Surrogate-model predictions

## P42/mnm IrO2(100) on Im-3m Ir3Ge7(110)
ML-predicted r2SCAN+rVV10 results
work of separation: 2.36 J/m²

## LiTl(100) (Pm-3m) on top of ZnSiN2(100) (Pna21)
ML-predicted r2SCAN+rVV10 results
remark: this method failed a lab check: work of separation
work of separation: 1.8 J/m²

## P63/mmc Ru(10-10) on Fm-3m KF(100)
ML-predicted r2SCAN+rVV10 results
remark: this method failed a lab check: work of separation
work of separation: 0.52 J/m²

## Ti8C5(01-12) (R-3m) on top of CuCrO2(1-102) (R-3m)
ML-predicted r2SCAN+rVV10 results
remark: this method failed a lab check: work of separation
work of separation: 2.59 J/m²

## TaN(10-10) (P-62m) on top of LaScO3(100) (Pnma)
ML-predicted r2SCAN+rVV10 results
remark: this method failed a lab check: work of separation
work of separation: 2.26 J/m²

## Pt(111) (Fm-3m) on top of Cs2SnCl6(100) (Fm-3m)
ML-predicted r2SCAN+rVV10 results
remark: this method failed a lab check: work of separation
work of separation: 0.34 J/m²

## NiSi(011) (Pnma) on top of LaBi(100) (Fm-3m)
ML-predicted r2SCAN+rVV10 results
work of separation: 1.53 J/m²

## AlInP2(100) (P-4m2) [zincblende (110)] on top of Sb2Se3(100) (Pnma)
ML-predicted r2SCAN+rVV10 results
work of separation: 0.43 J/m²